Surrogate-model predictions

When the complex formed by substitutional S on the O site and substitutional Y on the Hf site (S_O–Y_Hf) in monoclinic HfO₂ (space group P2₁/c) is calculated with ML-DFT-HSE06 (remark: shallow levels aren't counted), the (+5/+3) charge transition level below the CBM is 4.46 eV.

We ran ML-estimated DFT-HSE06 on the complex formed by the Cu interstitial and the Fe interstitial (Cuᵢ–Feᵢ) in 4H-SiC (remark: shallow levels aren't counted) and found that its donor ionization energy (+1/0) is 0.75 eV.